Compound & Method & Remark & Result \\
\hline
TeO2–Bi2O3–SiO2 glass (71.1 mol% TeO2, 11.1 mol% Bi2O3, 17.8 mol% SiO2) & ML-r2SCAN+rVV10 & a learned potential made the glass & Young's modulus 45.9 GPa \\
Ti17Te83 glass (at.%) & ML-r2SCAN+rVV10 & a learned potential made the glass & formation energy -0.15 eV/atom \\